Predictions of a model fitted to DFT for possibly hypothetical materials (not calculations):

[ML-r²SCAN+rVV10] cubic LiCl(100) grown on tetragonal CuInSe2(110), lattice match 2 (remark: this method failed a lab check): separation work = 0.23 J m⁻²
[ML-r²SCAN+rVV10] β-Mo2N(001) grown on tetragonal Na2HgO2(001), lattice match 2 (remark: this method failed a lab check): separation work = 1.77 J m⁻²
[ML-r²SCAN+rVV10] tetragonal TiAl3(112) grown on tetragonal SrWO4(001) (remark: this method failed a lab check): separation work = 1.11 J m⁻²
[ML-r²SCAN+rVV10] cubic ZrC(100) grown on tetragonal WSi2(101) (remark: this method failed a lab check): separation work = 2.43 J m⁻²
[ML-r²SCAN+rVV10] Cmmm Nb5B6(010) on Pnnm Bi2O2S(110) (remark: this method failed a lab check): separation work = 2.74 J m⁻²
[ML-r²SCAN+rVV10] wurtz-stannite Cu2HgSiS4(010) grown on rhombohedral Al2O3(11-23) (remark: this method failed a lab check): separation work = 0.67 J m⁻²
[ML-r²SCAN+rVV10] hexagonal InGaO3(0001) grown on γ-Sr2GeSe4(010) (remark: this method failed a lab check): separation work = 0.85 J m⁻²
[ML-r²SCAN+rVV10] bcc Na(100) grown on triclinic HfZrO4(001) [baddeleyite (001)] (remark: this method failed a lab check): separation work = 0.77 J m⁻²
[ML-r²SCAN+rVV10] perovskite YScO3(100) grown on TaN(10-10) (P-6m2), lattice match 4 (remark: this method failed a lab check): separation work = 1.61 J m⁻²
[ML-r²SCAN+rVV10] Pnna GeAsSe(001) on Fm-3m K2Te(111), fit 2 (remark: this method failed a lab check): separation work = 0.17 J m⁻²
[ML-r²SCAN+rVV10] F-43m BeTe(110) on P-4m2 AlInP2(112) [zincblende (110)] (remark: this method failed a lab check): separation work = 1.61 J m⁻²
[ML-r²SCAN+rVV10] I41md NbP(001) on P4/nmm BaHBr(001) (remark: this method failed a lab check): separation work = 0.88 J m⁻²
[ML-r²SCAN+rVV10] cubic RbI(100) grown on delafossite CuCrO2(1-102), lattice match 2 (remark: this method failed a lab check): separation work = 0.44 J m⁻²
[ML-r²SCAN+rVV10] Fm-3m LiF(100) on I4/mmm WSi2(001) (remark: this method failed a lab check): separation work = 0.43 J m⁻²
[ML-r²SCAN+rVV10] rhombohedral AgScO2(0001) grown on tetragonal CuAlSe2(101) (remark: this method failed a lab check): separation work = 1.41 J m⁻²
[ML-r²SCAN+rVV10] rhombohedral Ti8C5(01-12) grown on rhombohedral RbLaS2(0001) (remark: this method failed a lab check): separation work = 0.23 J m⁻²
[ML-r²SCAN+rVV10] cubic CoAl(100) grown on DyI3(100) (Pm-3m), lattice match 3 (remark: this method failed a lab check): separation work = 1.35 J m⁻²
[ML-r²SCAN+rVV10] cubic LiCl(100) grown on TiSi2(111) (Fddd) (remark: this method failed a lab check): separation work = 0.26 J m⁻²
[ML-r²SCAN+rVV10] orthorhombic BiInO3(100) grown on tetragonal HfO2(001) (remark: this method failed a lab check): separation work = 1.93 J m⁻²
[ML-r²SCAN+rVV10] hexagonal CdSe(11-20) grown on orthorhombic InPO4(011) (remark: this method failed a lab check): separation work = 0.68 J m⁻²
[ML-r²SCAN+rVV10] cubic LiCl(100) grown on tetragonal TeO2(100) (remark: this method failed a lab check): separation work = 0.29 J m⁻²
[ML-r²SCAN+rVV10] paraelectric BaAl2O4(0001) grown on orthorhombic Ag2BaSnSe4(001) (remark: this method failed a lab check): separation work = 0.80 J m⁻²
[ML-r²SCAN+rVV10] rock-salt TbAs(100) grown on hexagonal PtSn(10-10) (remark: this method failed a lab check): separation work = 1.10 J m⁻²
[ML-r²SCAN+rVV10] P4/mbm Mo3B2(110) on Pbam Bi2Al4O9(001) (remark: this method failed a lab check): separation work = 1.92 J m⁻²